Estimated by a model fitted to DFT

We ran ML-predicted r²SCAN+rVV10 on a SrSn$_{2}$As$_{2}$(0001)/SrTl(111) stack and found that its work of separation is 1 J/m².
We ran ML-predicted r²SCAN+rVV10 on a Pt(111)/Cu$_{2}$HgSiS$_{4}$(010) stack (remark: this method failed a lab check: work of separation) and found that its work of separation is 1.5 J/m².
We ran ML-predicted r²SCAN+rVV10 on a CuCl(110)/cubic CdSe(110) stack and found that its work of separation is 0.3 J/m².
When an Al(100)/SiO$_{2}$(100) (I$\bar{4}$2d) stack is calculated with ML-predicted r²SCAN+rVV10 (remark: this method failed a lab check: work of separation), the work of separation is 1.9 J/m².
We ran ML-predicted r²SCAN+rVV10 on Pm-3m ZrRu(100) on P-3m1 Co2AlSi2(0001) and found that its work of separation is 5 J/m².
We ran ML-predicted r²SCAN+rVV10 on a Fe(100)/Zr$_{3}$Te(100) stack and found that its work of separation is 3.3 J/m².
When a Tm(0001)/AgGaTe$_{2}$(101) stack is calculated with ML-predicted r²SCAN+rVV10 (remark: this method failed a lab check: work of separation), the work of separation is 2.3 J/m².
When P4/mmm CoPt(001) on Fd-3m Si(100) is calculated with ML-predicted r²SCAN+rVV10 (remark: this method failed a lab check: work of separation), the work of separation is 5 J/m².
We ran ML-predicted r²SCAN+rVV10 on C2/m CuAl(001) on Pm-3m CoGa(110) and found that its work of separation is 2.9 J/m².
When a FePd(101)/Al(100) stack is calculated with ML-predicted r²SCAN+rVV10, the work of separation is 3.7 J/m².
We ran ML-predicted r²SCAN+rVV10 on the Na(110)/α-cristobalite-type SiO$_{2}$(111) interface (remark: this method failed a lab check: a work of adhesion's change between two substrates) and found that its work of separation is 1.1 J/m².
We ran ML-predicted r²SCAN+rVV10 on a NbAs(101)/W$_{2}$C(101) stack and found that its work of separation is 4.1 J/m².
When a Ru(0001)/Bi$_{2}$Te$_{3}$(0001) stack is calculated with ML-predicted r²SCAN+rVV10 (remark: this method failed a lab check: work of separation), the work of separation is 1.6 J/m².
When Ibam SiSe2(100) on I41/amd YPO4(110) is calculated with ML-predicted r²SCAN+rVV10, the work of separation is 0.3 J/m².
We ran ML-predicted r²SCAN+rVV10 on a TbNiSb(100)/RbSmSe$_{2}$(10$\bar{1}$4) stack and found that its work of separation is 1.2 J/m².
When an Ag$_{2}$BaS$_{2}$(10$\bar{1}$1)/P(010) stack is calculated with ML-predicted r²SCAN+rVV10, the work of separation is 0.5 J/m².
When a SrTl(110)/SrZrN$_{2}$(10$\bar{1}$4) stack is calculated with ML-predicted r²SCAN+rVV10 (remark: this method failed a lab check: work of separation), the work of separation is 0.9 J/m².
When a Pt$_{3}$Te$_{4}$(0001)/Sr$_{4}$P$_{2}$O(110) stack is calculated with ML-predicted r²SCAN+rVV10 (remark: this method failed a lab check: work of separation), the work of separation is 0.6 J/m².
When a RuB$_{2}$(110)/Ti$_{2}$GaC(0001) stack is calculated with ML-predicted r²SCAN+rVV10, the work of separation is 5.6 J/m².
We ran ML-predicted r²SCAN+rVV10 on a BaF$_{2}$(111)/MgTiO$_{3}$(0001) stack and found that its work of separation is 0.8 J/m².
When P63/mmc Os(0001) on P42/mnm MgSb2O6(001) is calculated with ML-predicted r²SCAN+rVV10 (remark: this method failed a lab check: work of separation), the work of separation is 3.2 J/m².
When Pnma Pd3B(001) on P63/mcm Ti5Si3(10-11) is calculated with ML-predicted r²SCAN+rVV10, the work of separation is 3.7 J/m².
When a MgCl$_{2}$(0001)/AgAlTe$_{2}$(103) stack is calculated with ML-predicted r²SCAN+rVV10, the work of separation is 0.1 J/m².
We ran ML-predicted r²SCAN+rVV10 on a RuO$_{2}$(110)/LaMg$_{2}$(100) stack and found that its work of separation is 3.9 J/m².
When an Yb(111)/SrTiO$_{3}$(100) stack is calculated with ML-predicted r²SCAN+rVV10 (remark: this method failed a lab check: work of separation), the work of separation is 2 J/m².
When a SrPd$_{2}$(100)/CuRhO$_{2}$(11$\bar{2}$0) stack is calculated with ML-predicted r²SCAN+rVV10 (remark: this method failed a lab check: work of separation), the work of separation is 2.9 J/m².
When Pnma IrSi(011) on Fdd2 Y3Ge5(010) is calculated with ML-predicted r²SCAN+rVV10, the work of separation is 2.2 J/m².
We ran ML-predicted r²SCAN+rVV10 on a Mo$_{5}$Si$_{3}$(101)/PbO(100) stack (remark: this method failed a lab check: work of separation) and found that its work of separation is 1 J/m².
We ran ML-predicted r²SCAN+rVV10 on Fm-3m Au(110) on P6/mmm NbAu2(11-20) and found that its work of separation is 2.9 J/m².
When a Pt(111)/Sc$_{2}$C(01$\bar{1}$1) stack is calculated with ML-predicted r²SCAN+rVV10, the work of separation is 4.3 J/m².
When a WB(001)/GaAs(110) stack is calculated with ML-predicted r²SCAN+rVV10 (remark: this method failed a lab check: work of separation), the work of separation is 1.6 J/m².
We ran ML-predicted r²SCAN+rVV10 on the Cd(0001)/TiC(001) interface (remark: this method has passed no lab check, and failed one on pairs that react) and found that its work of separation is 1.3 J/m².